Estimates, from a fitted model

Each compound, then its ML-estimated Poisson's ratio σ
KFeTe3O8: 0.25
Br7CdRb5: 0.29
MnNi2O4: 0.32
S4SeTi2Zn: 0.27
CMo2S: 0.28
CdSe2Pd: 0.36
CDy3Tl: 0.18
In2NbNdO7: 0.30
Nb2P0.82Ga0.18N: 0.28
Al2O7SrY2: 0.24
CaHo2O9Ta2: 0.26
OGa: 0.31
Ba4Cu: 0.26
F3I: 0.25
C7Ti8: 0.17
Y5Al4: 0.25